- CaNi2P2 [I4/mmm, #139], migration of the Ca interstitial, path: the easiest: ML-r2SCAN on a learned potential's paths migration energy ΔE_m 0.41 eV